Estimated by a model fitted to DFT

## rutile GeO2, Ti_Ge-N_i complex
ML-estimated HSE06 results
remark: shallow levels aren't counted
transition level below conduction band (+3/+2): 3.36 eV

## ZrSiO4 (I41/amd), S(O) diffusing via V(O) in charge state +2, zircon-type
estimated r2SCAN results
energy barrier for diffusion (excluding formation): 2.45 eV

## Hf0.5Zr0.5O2 in hafnia's polar orthorhombic form, with Hf and Zr in alternate (001) planes, Be_Zr-Ti_Hf pair
ML-HSE06 results
binding energy (attraction positive) for Be_Zr(-2) + Ti_Hf(-2) → Be_Zr–Ti_Hf(-4): -0.38 eV

## wurtzite ZnO, iron atom at an interstitial site beside a beryllium interstitial
surrogate HSE06 results
binding energy (positive if they attract) (Be_i(+2) + Fe_i(0) → Be_i–Fe_i(+2)): 0.18 eV

## CaF2 (Fm-3m), interstitial Ni [+1], fluorite-type
surrogate r2SCAN results
diffusion barrier: 1.74 eV

## cuprite Cu2O, F on O's site next to interstitial H
ML-HSE06 results
remark: shallow levels aren't counted
(0/-1) level measured from the valence band maximum: 1.62 eV

## zinc-blende GaAs, As at a site normally held by Ga paired with the In_Ga substitutional defect at nearest-neighbour distance
ML-HSE06 results
remark: shallow levels aren't counted
+2/+1 level, VBM-referenced: 0.46 eV

## rutile TiO2, nearest-neighbour pair of interstitial Na and the Te_O substitutional defect
ML-predicted HSE06 results
pair binding energy (Te_O(+4) + Na_i(+1) → Te_O–Na_i(+5)): 0.02 eV

## zinc-blende InP, Ga substituting for P beside a B_In substitution
ML-predicted HSE06 results
association energy for B_In(0) + Ga_P(-1) → B_In–Ga_P(-1): 0.53 eV

## zinc-blende GaSb, Te on Sb's site next to interstitial Na
ML-predicted HSE06 results
energy released by the reaction Te_Sb(+1) + Na_i(+1) → Te_Sb–Na_i(+2): -0.27 eV

## wurtzite BeO, Ga atom at an interstitial site in the +1 charge state
ML-estimated r2SCAN results
migration barrier: 0.87 eV

## cubic Y2O3, nearest-neighbor pair of interstitial N and N replacing an O atom
estimated HSE06 results
remark: shallow levels aren't counted
thermodynamic charge transition level (+1/0) from the valence band: 2.41 eV

## zinc-blende ZnS, Ge_Zn-P_Zn pair
ML-predicted HSE06 results
remark: shallow levels aren't counted
location of ε(+3/+1) above the valence band edge: 1.22 eV

## antiferrodistortive SrTiO3, 1NN complex of a single Zn atom replacing Sr with the Cl_i defect
surrogate HSE06 results
remark: shallow levels aren't counted
transition level for +3/+1 relative to the VBM: 0.5 eV

## BAs, Ge atom at an interstitial site with charge 0, zinc-blende
estimated r2SCAN results
diffusion barrier: 1.38 eV

## m-ZrO2, interstitial Fe atom with interstitial H as its nearest neighbour
ML-estimated HSE06 results
binding energy (positive if they attract) (Fe_i(+3) + H_i(+1) → Fe_i–H_i(+4)): -0.43 eV

## crystalline InGaZnO4, with Ga and Zn ordered in rows, 1NN complex of a vacancy left by a missing In atom with Se at a site normally held by O
ML-predicted HSE06 results
remark: shallow levels aren't counted
energy of the +1/0 transition above the valence band top: 1.8 eV

## h-BN (P63/mmc), complex of Cl replacing a N atom and the N vacancy
ML-estimated HSE06 results
remark: shallow levels aren't counted
(0/-1) level measured from the valence band maximum: 4.79 eV

## monoclinic HfO2, Te atom occupying an O site paired with a Ti_Hf substitution
surrogate HSE06 results
binding energy (Fermi level at mid-gap): 1.09 eV

## rhombohedral LaAlO3 (R-3c), Li substituting for La next to S at an O site
ML-estimated HSE06 results
binding energy (positive if they attract) (Li_La(-2) + S_O(+2) → Li_La–S_O(0)): 1.85 eV

## hafnon, HfSiO4, Ni on the Si sublattice with Cu on the Hf sublattice as its nearest neighbour
ML-HSE06 results
complex binding energy, Cu_Hf(-3) + Ni_Si(-3) → Cu_Hf–Ni_Si(-6): -1.72 eV

## bixbyite In2O3 (Ia-3), H_i interstitial beside substitutional Se on the O sublattice
ML-HSE06 results
stabilization energy of the pair in Se_O(+6) + H_i(+1) → Se_O–H_i(+7): -1.63 eV

## Si2N2O (Cmc21), N occupying one O site in the first coordination shell of substitutional Ti on the Si site
ML-HSE06 results
remark: shallow levels aren't counted
transition level for +1/0 relative to the VBM: 0.49 eV

## wurtzite GaN, Te atom occupying a N site beside Sc in place of one Ga atom
ML-estimated HSE06 results
pair binding energy at total charge +1: 0.1 eV